Machine-learning estimates for possibly hypothetical materials

We ran ML-r²SCAN with HSE06 band edges on Ga on Mg's site in BiMgVO5 (P21/c) (in the growth that favours it most) (remark: further charges may be stable) and found that its defect formation enthalpy with the Fermi energy at midgap is -0.37 eV.
When CuNi2P6H12O18 (P1) is calculated with ML-r²SCAN, the ion-clamped dielectric constant is 2.74.
When a Hf<sub>3</sub>V<sub>2</sub>Si<sub>3</sub>C(10-10) slab (P6<sub>3</sub>/mcm, No. 193) is calculated with an ML model of the study of adsorption in HSE06 (starting from r²SCAN's structures), the HSE06 adsorption energy of CO is -1.88 eV.
We ran ML-r²SCAN with HSE06's shift on non-crystalline ZrSiO<sub>x</sub> (Zr:Si = 66:34) (remark: a learned potential made the glass; this method failed a lab check) and found that its predicted optical gap E<sub>opt</sub> from Tauc extrapolation is 5.36 eV.
When a H<sub>i</sub> center in Hg<sub>4</sub>BeS<sub>5</sub> (I-4, No. 82) is calculated with an ML model of the study of a defect (r²SCAN+rVV10, against HSE06's band edges) (remark: further charges may be stable), the E<sub>f</sub>(defect) at E<sub>F</sub> = (E<sub>V</sub> + E<sub>C</sub>)/2 for the most favorable chemical potentials is 0.63 eV.
When Mn17H16HgO2Te2 (P21) is calculated with ML-r²SCAN+rVV10, the m<sub>h</sub>* is 5.6 m0.
When a V<sub>Co</sub> center in Co<sub>2</sub>MnFeS<sub>4</sub> (I-4, No. 82) (in the growth environment that most promotes this defect) is calculated with ML-r²SCAN+rVV10 with HSE06 band edges (remark: further charges may be stable), the defect formation enthalpy with the Fermi energy at midgap is 0.82 eV.
When AgCr<sub>3</sub>O<sub>8</sub> (C2/m, No. 12) is calculated with ML-r²SCAN+U, the m<sub>h</sub>* is 6.0 m0.
We ran an ML model of the study of adsorption in HSE06+D4 (starting from r²SCAN's structures) on a Ti<sub>7</sub>Sn<sub>4</sub>(02-21) slab (R-3m, No. 166) and found that its ΔE<sub>ads</sub>(CO) at the HSE06-D4 level is -3.33 eV.
When the NbS/AlGaAs<sub>2</sub>(001) interface is calculated with ML-r²SCAN with HSE06 band edges (remark: this method failed a lab check), the n-type SBH is 1.00 eV.
When the crystalline W<sub>3</sub>IrC<sub>4</sub>–Al<sub>2</sub>O<sub>3</sub> interface, interfacial oxygen 4.5 nm⁻² is calculated with ML-r²SCAN (remark: a learned potential made the glass), the unrelaxed interfacial separation energy per unit area is 2.39 J/m².
When the junction between In<sub>0.5</sub>Al<sub>0.125</sub>Ga<sub>0.375</sub>As and Hg<sub>0.375</sub>Zn<sub>0.5</sub>Cd<sub>0.125</sub>S grown on GaAs(001) is calculated with ML-HSE06 + SOC (remark: this method failed a lab check), the barrier height for holes going from In<sub>0.5</sub>Al<sub>0.125</sub>Ga<sub>0.375</sub>As to Hg<sub>0.375</sub>Zn<sub>0.5</sub>Cd<sub>0.125</sub>S is 1.18 eV.
We ran ML-r²SCAN+U on Mg30PtVO32 (P4/mmm) and found that its average electron effective mass is 10.9 m0.
When an In<sub>4</sub>SiSb<sub>2</sub>Te(102) slab (I-42m, No. 121) is calculated with ML-r²SCAN+rVV10, the ionization energy is 4.91 eV.
We ran ML-HSE06 on AsS<sub>2</sub> (Pmmm, No. 47) and found that its predicted E<sub>gap</sub> is 1.60 eV.
When In(101) bonded to BaO-terminated BaSnO<sub>3</sub>(001) is calculated with ML-r²SCAN+rVV10 (remark: this method failed a lab check), the work of interfacial separation per unit area is 0.65 J/m².